# Neural-network predictions for known or invented materials (not calculations)

formula, symmetry, functional, result
PtRuNiV, "R3m, No. 160", ML-DFT (r2SCAN), "ω_p,max 4.0 eV"
K6Ca3Mn2CdF18, R3m, ML-hybrid DFT (HSE06), optical anisotropy Δn 0.00
BaTe2AuP, "P4/nmm, No. 129", ML-DFT (r2SCAN), interband ε_2 at 1.25 eV 10
ZrCoZnIn, F-43m, ML-DFT (r2SCAN), average volume per atom 17 Å^3/atom